Estimated by a model fitted to DFT

ZnTe, interstitial Pd diffusion, q = 0 / ML-predicted HSE / migration barrier: 0.4 eV
HfSiO$_{4}$ (space group #141), Zn dopant on a Si site adjacent to a B dopant on a Si site / ML-HSE / binding energy (positive if they attract) (B_Si(0) + Zn_Si(0) → B_Si–Zn_Si(0)): 1 eV
theta-Al2O3 (space group C2/m), Be on Al's site next to N on O's site / surrogate HSE (remark: shallow levels aren't counted) / transition level below conduction band (0/-1): 4.24 eV
monoclinic ZrO$_{2}$, interstitial Co adjacent to a Ca dopant on a Zr site / surrogate HSE / binding energy (positive if they attract) (Ca_Zr(-2) + Co_i(+1) → Ca_Zr–Co_i(-1)): 0.77 eV
diamond (C), interstitial N adjacent to a substitutional Se dopant / ML-estimated HSE / binding energy (positive if they attract) (Se_C(0) + N_i(-1) → Se_C–N_i(-1)): 1.44 eV
monoclinic HfO$_{2}$, Si dopant on a Hf site adjacent to an Ag dopant on a Hf site / ML-predicted HSE (remark: shallow levels aren't counted) / transition level below conduction band (-3/-4): 0.27 eV
rock-salt TiC (space group #225), migration of the $\mathrm{Ba_{C}}$–$\mathrm{Va_{C}}$ pair / ML-r²SCAN / migration barrier: 5.1 eV
GaP (space group F-43m), Nb migration by the interstitial mechanism, zinc-blende, charge +1 / ML-r²SCAN / migration barrier: 1.48 eV
GaSb, Sc dopant on a Ga site adjacent to a B dopant on a Ga site / ML-HSE / binding energy (positive if they attract) (B_Ga(0) + Sc_Ga(0) → B_Ga–Sc_Ga(0)): 0.08 eV
HfZrO4 (space group Pc), Re on Hf's site next to Sc on Hf's site, an ordered alloy / ML-estimated HSE (remark: shallow levels aren't counted) / transition level above valence band (-4/-5): 5.52 eV
CdTe, Sr dopant on a Cd site adjacent to a Si dopant on a Cd site / ML-estimated HSE (remark: shallow levels aren't counted) / transition level below conduction band (+2/0): 0.21 eV
diamond cubic Si (space group Fd-3m), interstitial Li next to interstitial Ni / ML-HSE / binding energy (positive if they attract) (Fermi level at the valence band's top): 0.08 eV
α-quartz SiO$_{2}$ (space group #154), interstitial C diffusion, q = -2 / surrogate HSE / migration barrier: 2.08 eV
bromellite (BeO), native O interstitial adjacent to interstitial Na / estimated HSE (remark: shallow levels aren't counted) / transition level below conduction band (+1/-1): 5.06 eV
2H-MoS$_{2}$, C dopant on a S site adjacent to a Be dopant on a Mo site / ML-estimated HSE (remark: shallow levels aren't counted) / transition level below conduction band (-2/-3): 0.08 eV
β-Ga$_{2}$O$_{3}$, interstitial Co adjacent to a Ge dopant on a Ga site / ML-HSE / binding energy (positive if they attract) (Ge_Ga(+1) + Co_i(+1) + 2 e⁻ → Ge_Ga–Co_i(0)): -0.2 eV